A fitted model's guesses for materials that may not exist (not first-principles results).

Task: estimate the ML-r2SCAN+rVV10 result for LiInI4 (P2_1/c).
Answer: shear modulus 6.3 GPa

Task: estimate the ML-DFT (r2SCAN) result for MnGa2Si3 (Pmm2).
Answer: shear modulus 57 GPa

Task: estimate the ML-DFT (r2SCAN) result for In31VN32 (Pm-3m).
Answer: shear modulus 106 GPa

Q: What does ML-DFT (r2SCAN) give for Sc6Nb2V9Co11Rh6 (Cmmm)?
A: The shear modulus is 80 GPa.